Estimates from a network trained on simulations for materials that may not exist (not simulated directly)

Compound, Symmetry, Functional, Phonon free energy F_ph(50 K) [meV per atom]
AuScS2, C2/m, ML-r2SCAN, 36
AgLuSeO, P2_1/m, ML-r2SCAN, 34
SrCaC2O6, P321, ML-r2SCAN, 100
ZnCa3S2O2, R-3c, ML-r2SCAN, 45
Fe2UO6, P-31m, ML-r²SCAN+U, 63
ZnCa5N4, Pmmn, ML-r2SCAN, 52
ordered Sn0.5Ge0.5, F-43m, ML-r2SCAN, 27
Ho2GeO4Se, Pbcm, ML-r2SCAN, 58
NbO(SbO4), P1, ML-r2SCAN, 73
Sb2C2N3H3F5, C2/c, ML-r2SCAN, 131
Y15TmO24, C2, ML-r2SCAN, 60
Ni2Ti2GeSb, I-42d, ML-r2SCAN, 36
Y2MgTe3S, P2, ML-r²SCAN+rVV10, 25
TaYO4, P2/c, ML-r2SCAN, 68
Cs2PoOF4, Cmcm, ML-r2SCAN, 34
Si5Ge3O, P6_3/mcm, ML-r2SCAN, 54
Zr7Sr3P7Br7N2, P2_1/c, ML-r²SCAN+rVV10, 38
Pt7Ni14VNb2, Fm-3m, ML-r2SCAN, 32
Ti5CoO12, C2/m, ML-r²SCAN+U+rVV10, 74
In2V5Ta5Te8S8, R-3m, ML-r²SCAN+rVV10, 34
Rh6RuIr2Ni3, Pmmm, ML-r2SCAN, 32
Ir2InF9, P321, ML-r2SCAN, 55
RbBa2BiTe, Pnma, ML-r²SCAN+rVV10, 11
Li10O26As6, P-3, ML-r2SCAN, 77
Ga4In2AlAs7, P1, ML-r²SCAN+rVV10, 33
AlNbP2O12Se, Cc, ML-r2SCAN, 91
BaBiVO5, P-1, ML-r2SCAN, 60
orthorhombic LiTiO5P, -, ML-r2SCAN, 89
Tl3As5O14, P31m, ML-r2SCAN, 68
SnGeSe2S2, I-42d, ML-r²SCAN+rVV10, 33
MnLi4N2, P-1, ML-r2SCAN, 71
ScP, Pbca, ML-r²SCAN+rVV10, 45